cubic CsHgF$_3$(100)/rhombohedral NaInSe$_2$(01-12) interface
functional: ML-r2SCAN+rVV10
remark: this method failed a lab check
ideal work of separation (W$_{sep}$): 1.03 J/m^2

P4/mmm FePt(001) on R-3m TlBiS2(10-14)
functional: ML-r2SCAN+rVV10
remark: this method failed a lab check
ideal work of separation (W$_{sep}$): 2.17 J/m^2